# Output of a DFT surrogate for materials that may not exist

Within ML-DD-RSH-CAM, Nb on Hf's site in Y2Hf2O5Se2 (space group I4/mmm) (remark: further charges may be stable) is found to have a trap level Et − Ev (0/-) of 2.65 eV.
Vanadium incorporated on the Rh sublattice in cubic ZnRh2O4 (space group Fd-3m) was studied in ML-r2SCAN with HSE06 band edges (remark: further charges may be stable), where its trap level Et − Ev (0/-) equals 2.72 eV.
Within ML-r2SCAN with HSE06 band edges, Al on Ti's site in NaCa2Ti3O8(OH) (space group P-1) (remark: further charges may be stable) is found to have a trap level Et − Ev (0/-) of 1.49 eV.
Within ML-r2SCAN with HSE06 band edges, vanadium incorporated on the Cu sublattice in wurtzite-stannite Cu2CdSiS4 (remark: further charges may be stable) is found to have a trap level Et − Ev (0/-) of 2.19 eV.
N_Se in tetragonal AgIn2PSe2 (space group I-4m2) was studied in ML-HSE (remark: further charges may be stable), where its trap level Et − Ev (0/-) equals 0.44 eV.
Within ML-HSE, Sc on Hf's site in Hf2(ThN2)N2 (space group P-3m1) (remark: further charges may be stable) is found to have a trap level Et − Ev (0/-) of 0.02 eV.
Within ML-r2SCAN+rVV10 with HSE06 band edges, Sn on Bi's site in Bi2Te2Se (space group R-3m) (remark: further charges may be stable) is found to have a trap level Et − Ev (0/-) of 0.15 eV.
N on Mg's site in CaMgN2 (space group R-3m) was studied in ML-HSE (remark: further charges may be stable), where its trap level Et − Ev (0/-) equals 1.13 eV.
Vac_Se in triclinic Sn4SeS3 (space group P-1) was studied in ML-HSE (remark: further charges may be stable), where its trap level Et − Ev (0/-) equals 0.97 eV.
Pb on Bi's site in CsBiCdTe3 (space group Cmcm) was studied in ML-r2SCAN+rVV10 with HSE06 band edges (remark: further charges may be stable), where its trap level Et − Ev (0/-) equals 0.07 eV.
Se_P in orthorhombic GeP2 (space group Pbam) was studied in ML-r2SCAN+rVV10 with HSE06 band edges (remark: further charges may be stable), where its trap level Et − Ev (0/-) equals 1.47 eV.
C_N in orthorhombic MgSiN2 (space group Pna21) was studied in ML-r2SCAN with HSE06 band edges (remark: further charges may be stable), where its trap level Et − Ev (0/-) equals 2.10 eV.